Estimates for ideal, clean interfaces

ML-r²SCAN+rVV10 run on KAuO₂(010) [Pmmm] on top of InN(112̄0) [P6₃mc] finished: work of separation = 0.4 J/m²
ML-r²SCAN+rVV10 run on TaN(112̄0) [P6̄m2] on top of PdCoO₂(011̄5) [R3̄m] finished: work of separation = 3.7 J/m²